Task: estimate the ML-HSE result for a Cu interstitial defect in oxygen (O) in P3_121, #152 (remark: further charges may be stable).
Answer: transition level above valence band (+1/0) 3.2 eV

Task: estimate the ML-r²SCAN result for LaAl8Ga10Ag16AsSe35 in P-1, #2.
Answer: predicted band gap 1.2 eV

Q: What does ML-r2SCAN with hybrid band edges give for a-TiGeO4 on an InP substrate (remark: a learned potential made the glass; this method failed a lab check)?
A: The electron barrier is 1.8 eV.

Task: estimate the ML-HSE06 + spin-orbit coupling result for Hg0.125Cd0.3125Mg0.5625S0.75Te0.25/GaAsSb (Sb fraction 0.75) on a (001) ZnTe substrate (remark: this method failed a lab check).
Answer: hole barrier from the first layer into the second -1.5 eV

Q: What does ML-r2SCAN+rVV10 give for Cs2SiOSe2 in C2/m, #12?
A: The hole mass is 4 m_e.

Q: What does ML-r²SCAN give for SrMo2O7 in Ama2, #40?
A: The electronic permittivity is 3.4.

Q: What does ML-r2SCAN+U give for ReMn(TeO4)2 in P4_32_12, #96?
A: The bulk modulus is 46 GPa.

Task: estimate the ML-r²SCAN result for the (001) ZnSiAsP surface in I2_12_12_1, #24 (from the bulk band edges).
Answer: ionization energy 5.6 eV

Q: What does ML-r²SCAN give for the Co(Zn) alloy at 400 K?
A: The free energy of segregation to grain boundaries is -0.2 eV.

Q: What does an ML model of a dielectric-dependent hybrid + spin-orbit coupling give for SrGeO3/K0.5Ag0.5NbO3 on a (001) LaAl0.25Sc0.75O3 substrate (remark: this method failed a lab check)?
A: The hole barrier from the first layer into the second is -0.1 eV.

Task: estimate the ML-r2SCAN+rVV10 result for C10H16N10I2Zn in C2/c, #15.
Answer: hole mass 10 m_e

Task: estimate the ML-r²SCAN result for Mn13Fe3 in Amm2.
Answer: phonon-limited resistivity at 300 K 65 μΩ cm

Q: What does ML-r2SCAN, quasi-harmonic to first order give for Ti2AlC in P6_3/mmc, #194?
A: The mean linear thermal expansion at 300 K by r2SCAN is 7 10⁻⁶/K.

Q: What does ML-r²SCAN give for a neutral Re vacancy in ReFe in R-3m (Re-rich)?
A: The formation energy is 2.4 eV.

Q: What does ML-r2SCAN+rVV10 give for the ScLaTe6 homobilayer (remark: this method failed a lab check)?
A: The work of separation is 0.38 J/m².

Q: What does ML-r²SCAN give for HoCo3Cu2 in P6/mmm, #191 (remark: 4f levels left out)?
A: The predicted band gap is 0.0 eV.

Task: estimate the ML model of a dielectric-dependent hybrid + spin-orbit coupling result for Sr0.5Pb0.5TiO3/Ba0.5Sr0.5Hf0.75Ti0.25O3 on a (001) NdGaO3 substrate (remark: this method failed a lab check).
Answer: electron barrier from the first layer into the second 0.8 eV

Task: estimate the ML-r2SCAN and r2SCAN+rVV10 result for Li6Zn3Sn2GeTe12 in I-42m, #121.
Answer: static dielectric constant 10

Q: What does ML-r²SCAN give for ordered BiTe0.5S2.5 in Cmcm, #63?
A: The hole mass is 0.4 m_e.

Task: estimate the ML-HSE result for Sr2(SF)Br in P2_1/c, #14.
Answer: predicted band gap 4.4 eV

Q: What does ML-r²SCAN give for Y3ScSe6 in R3, #146?
A: The mean lattice thermal conductivity with one isotope of each element at 300 K by the Boltzmann equation in r2SCAN is 3.0 W/(m K).

Task: estimate the ML-HSE06 + spin-orbit coupling result for CdSeTe (Te fraction 0.9375)/AlGaSb (Al fraction 0.125) on a (001) GaSb substrate (remark: this method failed a lab check).
Answer: electron barrier from the first layer into the second 0.1 eV

Q: What does an ML model of the study of adsorption in HSE06 (starting from r2SCAN's structures) give for the (010) Ni2FeSe6 surface in C2/m, #12?
A: The adsorption energy of CO by HSE06 is -0.6 eV.

Q: What does ML-HSE give for BaEuGaTcO6 in R3, #146?
A: The formation energy is -2.3 eV/atom.

Task: estimate the ML-r2SCAN with HSE06 band edges result for a Ni3B/Si (110) Schottky junction, with In segregated at the interface (remark: this method failed a lab check).
Answer: electron barrier 0.6 eV

Task: estimate the ML-r2SCAN+rVV10 result for monolayer SnO on Co(0001).
Answer: unrelaxed work of separation 1.6 J/m²

Task: estimate the ML-HSE result for TlCaF5 in C2/c, #15.
Answer: predicted band gap 5.1 eV

Task: estimate the ML-r²SCAN result for the (11-1) surface of La9Ga6Ni2Sn3Rh in P1.
Answer: surface energy 0.9 J/m2

Q: What does ML-HSE give for Cu6Sn4Ge6P12S in I-43m?
A: The predicted band gap is 1.0 eV.

Task: estimate the ML-r²SCAN result for Sr2CdO4 in C2/c, #15.
Answer: predicted band gap 2.5 eV

Task: estimate the ML-HSE result for Ca2PdO4 in Pbam, #55.
Answer: predicted band gap 2.4 eV

Task: estimate the ML-r²SCAN result for NaPuF5 in C2/c, #15.
Answer: predicted band gap 1.4 eV